- CaLa2VTe4 [P4/mmm]: ML-r2SCAN ωp 2.3 eV
- CrRhTaO6 [P4_2nm]: ML-r2SCAN+U ωp 0.5 eV
- TaMnCo2 [Fm-3m]: ML-r2SCAN ωp 4.0 eV
- WCrPd2 [I-4m2]: ML-r2SCAN ωp 3.9 eV
- Ba2BiRhSe6 [Fm-3m]: ML-r2SCAN ωp 2.1 eV
- Y3Te4Ge4 [Immm]: ML-r2SCAN ωp 3.4 eV
- Ga2Ni2Ag3Pt7 [C2/m]: ML-r2SCAN ωp 4.5 eV
- Al2Cu2As [Ccc2]: ML-r2SCAN ωp 4.5 eV
- La2TiSiAs3 [I4/mmm]: ML-r2SCAN ωp 3.2 eV
- Ba2AgSn7 [P-4m2]: ML-r2SCAN ωp 4.5 eV
- SrCaPdN [P4/mmm]: ML-r2SCAN ωp 3.3 eV
- ScGa [Pnma]: ML-r2SCAN plasma energy ħω_p (r2SCAN) 3.1 eV
- Ag3Au2Sc [Pmmm]: ML-r2SCAN, from the Fermi surface mean intraband plasma frequency 5.3 eV
- Ba5Ti4TaCa15 [Cmmm]: ML-r2SCAN+U ωp 1.3 eV
- Ca2Au3Ga [Pmm2]: ML-r2SCAN ωp 5.3 eV
- Nb5Zn12Co8Pd25 [R-3]: ML-r2SCAN ωp 2.3 eV
- Mg4MnPt5 [P4/mmm]: ML-r2SCAN ωp 5.2 eV
- Tb9Dy3Mn6Co2Ge16 [F222]: ML-r2SCAN ωp 1.3 eV
- SrCa2Au3 [P4/mmm]: ML-r2SCAN, from the Fermi surface mean intraband plasma frequency 5.8 eV
- SrMg2Mn2ZnSi2 [I4mm]: ML-r2SCAN ωp 2.4 eV
- Ba8Au2Ga [Cm]: ML-r2SCAN ωp 1.2 eV
- La8CoGa2 [C2/m]: ML-r2SCAN ωp 2.2 eV
- NbCrGe [Pnma]: ML-r2SCAN ωp 1.9 eV
- La4NiSn [P21/m]: ML-r2SCAN ωp 2.0 eV